# Estimates from a network trained on simulations for possibly hypothetical materials

a-Hf–Si–O–N (19.2 at.% Hf, 16.3 at.% Si, 51.6 at.% O and 12.9 at.% N) | ML-r²SCAN+rVV10 (remark: a learned potential made the glass) | energy of formation ΔE<sub>f</sub>: -2.92 eV/atom